1. Ag₂Se (disilver selenide) (P4/nmm, No. 129), evaluated at temperature T = 300 K: ML-r²SCAN+rVV10 50% quantile of the κL-weighted phonon frequency distribution 36.9 cm^-1